Task: estimate the ML-r2SCAN+rVV10 result for C2F8BiGeNS4 (P21, #4).
Answer: predicted minimum vertical band gap in the presence of SOC 1.8 eV

Task: estimate the ML-HSE result for calcium strontium tantalum oxide (CaSrTa2O7) (Immm, #71).
Answer: predicted minimum vertical band gap in the presence of SOC 4.2 eV

Task: estimate the ML-HSE result for Y2Tl6Te2Br3Cl5 (P63mc, #186).
Answer: predicted minimum vertical band gap in the presence of SOC 2.4 eV

Task: estimate the ML-HSE result for CsPa(AsO4)2 (P-3, #147).
Answer: predicted minimum vertical band gap in the presence of SOC 4.6 eV

Q: What does ML-r²SCAN give for barium lanthanum niobium oxide (Ba2LaNbO6) (C2, #5)?
A: The predicted minimum vertical band gap in the presence of SOC is 3.7 eV.

Task: estimate the ML-r²SCAN result for KRh(NO3)Cl3 (P21/c, #14).
Answer: predicted minimum vertical band gap in the presence of SOC 2.1 eV

Q: What does ML-r2SCAN+rVV10 give for potassium gold selenide (K5AuSe12) (P21, #4)?
A: The predicted minimum vertical band gap in the presence of SOC is 1.1 eV.

Q: What does ML-r²SCAN give for Rb2Pb(VO4)2 (P-3, #147)?
A: The predicted minimum vertical band gap in the presence of SOC is 3.0 eV.

Task: estimate the ML-r2SCAN+rVV10 result for magnesium beryllium arsenide (Mg5Be7As8) (P-42m, #111).
Answer: predicted minimum vertical band gap in the presence of SOC 1.0 eV

Q: What does ML-r²SCAN give for cesium potassium platinum fluoride (CsKPtF6) (P312, #149)?
A: The predicted minimum vertical band gap in the presence of SOC is 3.1 eV.

Task: estimate the ML-r2SCAN+rVV10 result for radium platinum chloride (RaPtCl6) (R-3m, #166).
Answer: predicted minimum vertical band gap in the presence of SOC 1.8 eV

Q: What does ML-r²SCAN give for LiEuP4O12 (C2221)?
A: The predicted minimum vertical band gap in the presence of SOC is 0.9 eV.

Q: What does ML-r²SCAN give for CsNaBi2O4 (C2)?
A: The predicted minimum vertical band gap in the presence of SOC is 2.5 eV.

Q: What does ML-r²SCAN give for cesium niobium oxide (Cs3NbO4) (Fmmm, #69)?
A: The predicted minimum vertical band gap in the presence of SOC is 4.3 eV.

Q: What does ML-HSE give for SrP12O19 (P63/mmc, #194)?
A: The predicted minimum vertical band gap in the presence of SOC is 5.0 eV.

Q: What does ML-r2SCAN+rVV10 give for ordered Ba0.5Sr0.5Te (R-3m, #166)?
A: The predicted minimum vertical band gap in the presence of SOC is 2.3 eV.